Properties predicted by machine learning for materials that may not exist

crystal & space group & case & theory & monoisotopic lattice thermal conductivity [W m-1 K-1] \\
\hline
BSiSe₃ & P-31m, no. 162 & at T = 300 K & ML-r2SCAN+rVV10 & 12.3 \\
Ti2Nb3Co4CuSi5 & I-4m2 & at 300 K & ML-DFT (r2SCAN) & 23.4 \\